Learned estimates of DFT results (not calculations):

## MnC₄O₄F₆ (P1̄, triclinic)
ML-r2SCAN+rVV10 and HSE06 results
absolute infrared intensity of the most intense band: 2449 km/mol

## Sr₃In₂As₄ (Pnnm, orthorhombic)
ML-r2SCAN+rVV10 and r2SCAN results
absolute infrared intensity of the most intense band: 510 km/mol

## CaZnSnN₂ (R3m, rhombohedral)
ML-DFT (r2SCAN) results
absolute infrared intensity of the most intense band: 2791 km/mol

## Ca4Se3S (P2/c)
ML-r2SCAN+rVV10 and r2SCAN results
absolute infrared intensity of the most intense band: 570 km/mol

## C₆H₆N₂O₂S (P2₁/c, monoclinic)
ML-DFT (r2SCAN) results
absolute infrared intensity of the most intense band: 1480 km/mol

## Sr2NbO(AsO4)2F (P21)
ML-DFT (r2SCAN) results
absolute infrared intensity of the most intense band: 1443 km/mol

## K2Cr3Cl2H6 (P3)
ML-r2SCAN+U and HSE06 results
absolute infrared intensity of the most intense band: 1875 km/mol

## CaAl₂SiO₆ (C2, monoclinic)
ML-DFT (r2SCAN) results
absolute infrared intensity of the most intense band: 830 km/mol

## Rb₂N₂Te (C2/c, monoclinic)
ML-DFT (r2SCAN) results
absolute infrared intensity of the most intense band: 448 km/mol

## ZnLaCrO₄ (I4mm, tetragonal)
ML-r2SCAN+U and HSE06 results
absolute infrared intensity of the most intense band: 1608 km/mol

## Co2(CO4)(OH) (Pnnm)
ML-r2SCAN+U and HSE06 results
absolute infrared intensity of the most intense band: 1282 km/mol

## FeVSbO₆ (P4₂nm, tetragonal)
ML-r2SCAN+U and HSE06 results
absolute infrared intensity of the most intense band: 3367 km/mol

## Zr₂Os₄Pb₆Se₉O₉ (C2/c, monoclinic)
ML-r2SCAN+U and PBEsol+U results
absolute infrared intensity of the most intense band: 3339 km/mol

## CaGeAu2S6 (Ama2)
ML-DFT (r2SCAN) results
absolute infrared intensity of the most intense band: 488 km/mol

## Mg₂ZnTeO₆ (Pna2₁, orthorhombic)
ML-r2SCAN+rVV10 and r2SCAN results
absolute infrared intensity of the most intense band: 630 km/mol

## Ca₃Ga₂As₄ (Pnnm, orthorhombic)
ML-r2SCAN+rVV10 and r2SCAN results
absolute infrared intensity of the most intense band: 671 km/mol

## YMgScO₄ (Pnma, orthorhombic)
ML-r2SCAN and HSE06 results
absolute infrared intensity of the most intense band: 1157 km/mol

## Mg₃Zn(OH)₆F₂ (R3̄m, rhombohedral)
ML-r2SCAN and HSE06 results
absolute infrared intensity of the most intense band: 2520 km/mol

## Be₂Ge₂SbP₃ (Imm2, orthorhombic)
ML-r2SCAN+rVV10 and r2SCAN results
absolute infrared intensity of the most intense band: 432 km/mol

## NaDySe2 (R-3m)
ML-r2SCAN+rVV10 and r2SCAN results
absolute infrared intensity of the most intense band: 604 km/mol

## Mg₂AlTiSi₂O₉F (P1, triclinic)
ML-DFT (r2SCAN) results
absolute infrared intensity of the most intense band: 1770 km/mol

## Cu(TiH4N2S)2(STiN)2 (P-1)
ML-r2SCAN+rVV10 and HSE06 results
absolute infrared intensity of the most intense band: 3711 km/mol

## Cs2CrO4 (Pnma)
ML-DFT (r2SCAN) results
absolute infrared intensity of the most intense band: 841 km/mol

## ZnCoF₄ (P2₁/c, monoclinic)
ML-r2SCAN+U and HSE06 results
absolute infrared intensity of the most intense band: 327 km/mol